According to ML-r²SCAN, InIrMgZr [I4̄m2, No. 119] has a longitudinal sound speed of 4.52 km/s.